Estimates, from a fitted model

For each compound: ML-estimated band gap [eV]; ML-estimated volume per atom [Å³ per atom]; ML-estimated melting point [kelvins]; ML-estimated Debye θ [K]; ML-estimated Knoop hardness [GPa]
CeTm0.6Bi0.4S3: 1.09 24 1758 264 2.76
LuBa2SbSe5: 1.78 29 1411 197 2.17
Pb0.89Sr0.11Se: 0.46 29 1311 175 0.63
Gd6In3AgO14: 4.02 14.2 2012 363 7.4
CeRbPO5: 3.06 16.3 1443 341 5.1
RhAsSe4: 1.08 22 974 219 2.09
Si16H8F2N2O2 [P21/c]: 1.88 15.3 716 381 4.31
Cs2Hg0.8Fe0.2Se2H4O2 [Cccm]: 2.09 21 655 140 1.06